Surrogate-model predictions

{"compound": "sapphire (Al2O3)", "system": "complex of Ga at an Al site and a C atom at an interstitial site", "method": "ML-estimated HSE06", "binding energy (positive if they attract) (between neutral defects) [eV]": 0.22}
{"compound": "c-Si", "system": "vanadium interstitial complexed with a manganese interstitial", "method": "ML-predicted HSE06", "binding energy (positive = bound) for neutral pair from neutral constituents [eV]": 1.29}
{"compound": "monoclinic HfO2", "space_group": "P21/c", "system": "single Sn atom replacing Hf and substitutional Re on the Hf site side by side", "method": "ML-estimated HSE06", "binding energy (attraction positive) for Re_Hf(-1) + Sn_Hf(-2) → Re_Hf–Sn_Hf(-3) [eV]": -0.19}
{"compound": "α-quartz SiO2", "system": "extra O atom between lattice sites and Sc on the Si sublattice on neighbouring sites", "method": "ML-estimated HSE06", "remark": "shallow levels aren't counted", "-1/-2 thermodynamic level (from VBM) [eV]": 5.08}